AlRhZrO5 (P-1, No. 2), (0 0 1) face; ML-r2SCAN; ionization energy 5.46 eV
CaFeF5 (P21/c, No. 14), (1 0 -2) face, from the bulk band edges; ML-HSE06; ionization energy 9.48 eV